Estimated by a model fitted to DFT

| formula | theory | remark | work of interfacial separation [J m⁻²] |
|---|---|---|---|
| Cmcm SrSn(010) on P-421c Pd4S(100) | ML-predicted r²SCAN+rVV10 | - | 2.26 |
| cubic LuPd(110) on cation-ordered rock-salt lithium orthoniobate (110) | ML-predicted r²SCAN+rVV10 | this method failed a lab check: work of separation | 1.2 |